Estimates from a network trained on simulations (not first-principles results)

Calculations on rhombohedral NbNS (#166) with ML-r2SCAN with spin–orbit coupling yield a SOC-induced valence-band spin splitting of 0.00 meV.

With ML-r2SCAN with spin–orbit coupling, we obtain for monoclinic Li3GdAt6 (#5) a SOC-induced valence-band spin splitting of 0.33 meV.

Calculations on tetragonal Cs6Be3Fe2Si28H36 (#121) with ML-r2SCAN with spin–orbit coupling yield a SOC-induced valence-band spin splitting of 0.08 meV.

Calculations on monoclinic K2CuPd2O6 (#12) with ML-r2SCAN with spin–orbit coupling yield a SOC-induced valence-band spin splitting of 0.00 meV.

Calculations on C12H24I10O8Zn (P-1) with ML-r2SCAN with spin–orbit coupling yield a SOC-induced valence-band spin splitting of 0.00 meV.

With ML-r2SCAN with spin–orbit coupling, we obtain for orthorhombic C4H14GaN (#62) a SOC-induced valence-band spin splitting of 0.00 meV.

Calculations on hexagonal K6Ce2Tc3S12 (#173) with ML-r2SCAN with spin–orbit coupling yield a SOC-induced valence-band spin splitting of 0.19 meV.

With ML-r2SCAN with spin–orbit coupling, we obtain for orthorhombic In2Cr3O12 (#60) a SOC-induced valence-band spin splitting of 0.00 meV.